Estimates for ideal, clean interfaces

[surrogate r²SCAN+rVV10] P4/mmm FePt(101) on P42/mnm TiO2(101) (remark: this method failed a lab check: work of separation): work of separation W_sep = 1.74 J m⁻²
[surrogate r²SCAN+rVV10] FeSn(10-10) (P6/mmm) deposited on Ta2Te3(20-1) (C2/m): work of separation W_sep = 0.65 J m⁻²
[surrogate r²SCAN+rVV10] CdS(110) (F-43m) deposited on CsPbCl3(100) (Pm-3m): work of separation W_sep = 0.52 J m⁻²
[surrogate r²SCAN+rVV10] I4/mmm In(001) on P4/nmm PbClF(001) (remark: this method failed a lab check: work of separation): work of separation W_sep = 0.27 J m⁻²
[surrogate r²SCAN+rVV10] PdCoO2(01-15) (R-3m) deposited on Sm(0001) (P63/mmc): work of separation W_sep = 4.6 J m⁻²
[surrogate r²SCAN+rVV10] P-4m2 AlGaAs2(112) [zincblende (110)] on P-3m1 MgBr2(0001): work of separation W_sep = 0.17 J m⁻²
[surrogate r²SCAN+rVV10] P6/mmm TiB2(10-11) on Fm-3m Ag(100): work of separation W_sep = 2.28 J m⁻²
[surrogate r²SCAN+rVV10] Pm-3m MgAg(100) on P42/mnm MnF2(100) (remark: this method failed a lab check: work of separation): work of separation W_sep = 1.47 J m⁻²